## monolayer GaTe on Pd(110)
ML-r2SCAN+rVV10 results
energy per unit area to separate the interface into unrelaxed slabs: 1.57 J m⁻²

## monolayer WSSe (S side down) on Ni(110)
ML-r2SCAN+rVV10 results
energy per unit area to separate the interface into unrelaxed slabs: 1.49 J m⁻²

## TiS2/ML ZrNCl junction
ML-r2SCAN+rVV10 results
energy per unit area to separate the interface into unrelaxed slabs: 0.23 J m⁻²

## Pt(100)/ML SnSe junction
ML-r2SCAN+rVV10 results
energy per unit area to separate the interface into unrelaxed slabs: 2.66 J m⁻²